Estimated by a model fitted to DFT

compound & method & remark & interfacial work of separation [J m-2] \\
\hline
hexagonal Ru(10$\bar{1}$1) on top of cubic BaO(100) & surrogate r2SCAN+rVV10 & this method failed a lab check: work of separation & 1.15 \\
P4/mmm Ba2Nb5O9(001) on Fm-3m PbTe(100) & surrogate r2SCAN+rVV10 & this method failed a lab check: work of separation & 0.79 \\
tetragonal MoSi$_2$(001) on top of hexagonal Ti(0001) & surrogate r2SCAN+rVV10 & - & 4.57 \\
P63/mmc RhTe(10-10) on P63/mmc V2AlC(0001) & surrogate r2SCAN+rVV10 & - & 3.62 \\
I4/mmm NbGa3(001) on Fm-3m CaS(100) & surrogate r2SCAN+rVV10 & this method failed a lab check: work of separation & 0.73 \\
orthorhombic Sr$_2$PdO$_3$(001) on top of orthorhombic Ag$_2$BaSnS$_4$(010) & surrogate r2SCAN+rVV10 & - & 0.41 \\
orthorhombic SrZrO$_3$(001) on top of cubic CdS(110) & surrogate r2SCAN+rVV10 & - & 1.18 \\
cubic CoGa(111) on top of hcp Os(10$\bar{1}$0) & surrogate r2SCAN+rVV10 & - & 5.06 \\
Nb$_2$C(0001) (anti-CdI2 structure)/CuZn(110) interface & surrogate r2SCAN+rVV10 & this method has passed no lab check, and failed one on pairs that react & 3.95 \\
orthorhombic BaAg$_2$(112) on top of tetragonal V$_3$B$_2$(100) & surrogate r2SCAN+rVV10 & - & 2.39 \\
orthorhombic YSi(010) on top of triclinic CaGe$_2$O$_5$(100) & surrogate r2SCAN+rVV10 & this method failed a lab check: work of separation & 2.36 \\
P3121 BeF2(10-11) on I4/mmm Na2HgO2(110) & surrogate r2SCAN+rVV10 & - & 1.31 \\
Pnma TiB(101) on Fm-3m Au(111) & surrogate r2SCAN+rVV10 & - & 4.09 \\
P63/mmc Ti3SiC2(0001) on P63mc CdS(0001)A & surrogate r2SCAN+rVV10 & this method failed a lab check: work of separation & 3.54 \\
hexagonal Hf(10$\bar{1}$1) on top of CsCl-type ThTe(110) & surrogate r2SCAN+rVV10 & - & 2.39 \\
L10 NbIr(101) on top of orthorhombic Y$_3$Ge$_5$(001) & surrogate r2SCAN+rVV10 & - & 3.18 \\
L12 ThRh$_3$(111) on top of bcc Na(110) & surrogate r2SCAN+rVV10 & - & 1.4 \\
hexagonal Nb$_2$AlC(10$\bar{1}$0) on top of orthorhombic V$_6$Si$_5$(011) & surrogate r2SCAN+rVV10 & - & 2.77 \\
hexagonal V$_2$AlC(0001) on top of orthorhombic TiGe$_2$(010) & surrogate r2SCAN+rVV10 & - & 4.18 \\
FeB-type ZrGe(110) on top of hexagonal WN(10$\bar{1}$0) & surrogate r2SCAN+rVV10 & - & 1.73 \\
hexagonal Ho(0001) on top of trigonal Co$_2$AlSi$_2$(0001) & surrogate r2SCAN+rVV10 & - & 3.81 \\
hexagonal Nb$_5$N$_6$(0001) on top of tetragonal BaAu$_2$O$_4$(110) & surrogate r2SCAN+rVV10 & this method failed a lab check: work of separation & 3.62 \\
hexagonal ScTe(10$\bar{1}$3) on top of rhombohedral RbErS$_2$(0001) & surrogate r2SCAN+rVV10 & this method failed a lab check: work of separation & 0.42 \\
body-centered tetragonal In(101) on top of SiO$_2$(101) (P4$_1$2$_1$2) & surrogate r2SCAN+rVV10 & this method failed a lab check: work of separation & 1.67 \\